Estimates from a network trained on simulations for known or invented materials.

When Cl_O in KTcO4 (potassium technetium oxide) in I41/a is calculated with ML-r²SCAN with HSE06 band edges (remark: further charges may be stable), the ε(+/0) − E_v is 2.83 eV.

When Te on F's site in ScRhF6 in R-3 is calculated with ML-r²SCAN with HSE06 band edges (remark: further charges may be stable), the ε(+/0) − E_v is 1.90 eV.

When H_i in Ru3Al2Si3 (ruthenium aluminum silicide) in P-1 is calculated with ML-r²SCAN with HSE06 band edges (remark: further charges may be stable), the ε(+/0) − E_v is 0.49 eV.

We ran ML-HSE06 on Br_Se in CaMg5Se6 (calcium magnesium selenide) in C2/m (remark: further charges may be stable) and found that its ε(+/0) − E_v is 2.92 eV.

We ran ML-HSE06 on Sb_Sn in In2SnO5 (indium tin oxide) in Cmcm (remark: further charges may be stable) and found that its ε(+/0) − E_v is 2.92 eV.

We ran ML-HSE06 on Co_Se in CoSe (cobalt selenide) in P63mc (remark: further charges may be stable) and found that its ε(+/0) − E_v is 0.75 eV.

When H_O in BiCuO2 (bismuth copper oxide) in P63/mmc is calculated with ML-r²SCAN with HSE06 band edges (remark: further charges may be stable), the ε(+/0) − E_v is 1.35 eV.

We ran ML-r²SCAN with HSE06 band edges on In_Cd in Cu2CdSnSe3S in Cm (remark: further charges may be stable) and found that its ε(+/0) − E_v is 0.72 eV.

When La_Ca in CaMg2As2 (calcium magnesium arsenide) in P-3m1 is calculated with ML-r²SCAN with HSE06 band edges (remark: further charges may be stable), the ε(+/0) − E_v is 1.85 eV.

We ran ML-HSE06 on Cd_Rb in Rb2CdGeSe4 in I-42m (remark: further charges may be stable) and found that its ε(+/0) − E_v is 1.82 eV.

We ran ML-HSE06 on V_S in ZnTm2S4 (zinc thulium sulfide) in Fd-3m (remark: further charges may be stable; 4f levels left out) and found that its ε(+/0) − E_v is 1.82 eV.

When O vacancy in ZrTiO4 in I41/a is calculated with ML-HSE06 (remark: further charges may be stable), the ε(+/0) − E_v is 4.05 eV.

When N_O in Ca2TiSnSi2O10 in P-1 is calculated with ML-HSE06 (remark: further charges may be stable), the ε(+/0) − E_v is 1.92 eV.

We ran ML-HSE06 on S_i in ordered Mg0.5Cd0.5S in P3m1 (remark: further charges may be stable) and found that its ε(+/0) − E_v is 0.56 eV.

When Sb on B's site in BSb in F-43m is calculated with ML-r²SCAN with HSE06 band edges (remark: further charges may be stable), the ε(+/0) − E_v is 1.03 eV.

When Zr_Sc in Sc2Si3O9 in P-1 is calculated with ML-HSE06 (remark: further charges may be stable), the ε(+/0) − E_v is 5.26 eV.

When Al on Zn's site in CdZnS2 in Pmc21 is calculated with ML-r²SCAN with HSE06 band edges (remark: further charges may be stable), the ε(+/0) − E_v is 2.59 eV.

When As_S in RuPS in P21/c is calculated with ML-DD-RSH-CAM (remark: further charges may be stable), the ε(+/0) − E_v is 0.15 eV.

When Ru_Be in Zn2BeO3 (zinc beryllium oxide) in Imm2 is calculated with ML-r²SCAN with HSE06 band edges (remark: further charges may be stable), the ε(+/0) − E_v is 2.49 eV.

When La on Dy's site in Dy3CuGeSe7 in P63 is calculated with ML-HSE06 (remark: further charges may be stable; 4f levels left out), the ε(+/0) − E_v is 0.01 eV.

We ran ML-HSE06 on Cu_i in NdCuS2 (neodymium copper sulfide) in P21/c (remark: further charges may be stable; 4f levels left out) and found that its ε(+/0) − E_v is 2.07 eV.

We ran ML-r²SCAN with HSE06 band edges on Pd_In in CuInSe2 (copper indium selenide) in I-42d (remark: further charges may be stable) and found that its ε(+/0) − E_v is 0.24 eV.

We ran ML-HSE06 on Cl_O in Mg4Si3O10 in I4/mmm (remark: further charges may be stable) and found that its ε(+/0) − E_v is 6.07 eV.

When F_Te in GaTe (gallium telluride) in P63/mmc is calculated with ML-r²SCAN+rVV10 with HSE06 band edges (remark: further charges may be stable), the ε(+/0) − E_v is 0.18 eV.